Please note that all values here are machine-learned estimates of the indicated method's results, not actual calculations or measurements. Some random noise has been added.

The value we adopt for the ML-r2SCAN+rVV10 relaxed adhesion energy (work per area to split the interface, minimized over which surface keeps the impurity) of Mg(0001) bonded to Ti-terminated Ti2AlN(0001) with an amount of carbon equivalent to 0.92 ML in between (remark: this method has passed no lab check, and failed one on pairs that react) is 3.0 J/m².
Estimated pair binding energy for neutral defects (positive = bound) for O incorporated on the Ge sublattice paired with N in an interstitial position (O$_\text{Ge}$–N$_\text{i}$) in zinc-blende SiGe (alloy in an ordered configuration) (ML-HSE06): about 2.5 eV.
Here the work of adhesion (energy per area to part the interface into relaxed surfaces, leaving the impurity where the energy is lower) for Ta(110) on N-terminated Ta2N(-12-11) with 8.8 oxygen atoms per square nanometre where the two meet (remark: this method has passed no lab check, and failed one on pairs that react) is given by ML-r2SCAN+rVV10 as 2.5 J/m².
The bulk-to-interface segregation energy obtained with ML-r2SCAN for a single sulfur atom replacing Si at an interface site in the a-Al0.6Si0.4O1.7/Si(100) stack (remark: an idealized interface; a learned potential made the glass) is -1.86 eV.
Entry for the Bi (arsenic type)/SiGe(100) interface with a single nickel interstitial (remark: an idealized interface): ML-r2SCAN interfacial segregation energy (energy at the preferred interface site, taking the semiconductor interior as zero) = -0.29 eV.
For a single copper interstitial at the Si(100) face beneath a layer of a-Zn0.7Zr0.3O1.3 (remark: an idealized interface; a learned potential made the glass), ML-r2SCAN gives the dopant segregation energy (best interface site relative to the semiconductor interior, negative if the interface is preferred) as -0.8 eV.
Next is an interstitial ruthenium atom at an interface site in the Ca (fcc)/Si(111) stack (remark: an idealized interface), where ML-r2SCAN puts the segregation energy (final minus initial energy as the dopant leaves the semiconductor interior for the best interface site) at about -1.1 eV.
For reference, the ML-r2SCAN relaxed work of separation for the Pt(001)/RuO2(110) interface after the addition of manganese impurities at 9.2e14 cm⁻² (remark: not checked against measurements) is 3.16 J/m².
In ML-r2SCAN, the work of adhesion (energy per area to part the interface into relaxed surfaces, leaving the impurity where the energy is lower) associated with Pd(111) deposited over boron at an areal density of 7.9 nm^-2 on Si2N2O(110) (remark: not checked against measurements) is about 1.8 J/m².
In this work, the minimum segregation energy (interface minus semiconductor interior, at the most favourable site) for carbon at a site normally held by Ge in the interfacial region of AuGa/Ge(110) (remark: an idealized interface) at the ML-r2SCAN level is -0.4 eV.
Checked the ML-r2SCAN segregation energy for the arsenic-on-Ge substitution at the interface that Ge(100) forms with a-La0.6Al0.4O1.5 (remark: an idealized interface; a learned potential made the glass) and got -0.3 eV.
If you need the segregation energy per dopant atom for the beryllium-on-Si substitution where a-Y0.8Al0.2O1.5 meets Si(100) (remark: an idealized interface; a learned potential made the glass), ML-r2SCAN gives -1.2 eV.
